ML estimates for materials that may not exist (not first-principles results):

ML-r2SCAN+rVV10 gives Ni(111)/SnO monolayer a work of separation without relaxation of 1.76 J/m².

ML-r2SCAN+rVV10 gives the AgC₆Tc₆H₄S₂ bilayer (remark: this method failed a lab check) a separation work of 0.385 J/m².

ML-r2SCAN with HSE06 band edges predicts that TaIr on H-terminated diamond(001) (remark: this method failed a lab check) has a barrier height ΦBn of 4.58 eV.

ML-HSE06 with spin–orbit coupling gives the In₀.₁₈₇₅Al₀.₁₂₅Ga₀.₆₈₇₅As₀.₈₁₂₅P₀.₁₈₇₅–ZnS₀.₃₇₅Se₀.₃₁₂₅Te₀.₃₁₂₅ heterointerface, coherently strained to (110)-oriented GaAs (remark: this method failed a lab check) a VBM of the first layer relative to the second layer of 0.50 eV.

ML-HSE06 on a learned potential's paths gives Mg migration by the interstitial mechanism in KMgAs in P4/nmm (charge: 3, path: the easiest) a diffusion barrier of 0.57 eV.

ML-r2SCAN+rVV10 with HSE06 band edges predicts that Sb₂Te₃(0001) covered by ThN(100) (remark: this method failed a lab check) has a barrier height ΦBn of -0.33 eV.

ML-DFT (r2SCAN) predicts that orthorhombic RuCdSi in Amm2, orthorhombic has a G-modulus of 64 GPa.

ML-r2SCAN+rVV10 gives melt-quenched amorphous Ti₀.₄₆Ga₀.₃₁In₀.₂₃O₁.₇₃ (remark: a learned potential made the glass) an elastic modulus of 114 GPa.

ML-r2SCAN+U gives Sr3CrV4O16 in P2/m (remark: without LO-TO splitting) an ω_max(Γ) of 1020 cm-1.

ML-r2SCAN+rVV10 predicts that orthorhombic Ca₅P₂O₂(100) surface in Ima2, orthorhombic has an ionization potential (IP) of 2.50 eV.

ML-r2SCAN+rVV10 predicts that melt-quenched amorphous Nb₀.₇₁Hf₀.₂₄Ta₀.₀₅O₂.₃₈ (remark: a learned potential made the glass) has an energy of formation ΔEf of -3.04 eV/atom.

ML-r2SCAN with HSE06's shift gives melt-quenched amorphous Sb₀.₃₂Te₀.₁₃S₀.₅₅ (remark: a learned potential made the glass; this method failed a lab check) an estimated band gap energy by the Tauc method of 1.31 eV.

ML-r2SCAN+rVV10 gives monoclinic Cs₂Ca₃I₈(001) surface in C2/m, monoclinic a surface formation energy of 0.15 J/m².

ML-DFT (r2SCAN) gives V3GeN2 in P63/mmc a formation energy of -0.90 eV/atom.

ML-r2SCAN+U predicts that tetragonal CrSbO₄ in I4₁md, tetragonal (absolute temperature 300 K) has a kL (no isotope scattering) of 41 W/m-K.

an ML model of the study of adsorption in HSE06 (starting from r2SCAN's structures) predicts that trigonal Na₄Ca₂LaN₂(011̄1) surface in P3̄m1, trigonal has a HSE06 ΔE_ads(C) of 3.62 eV.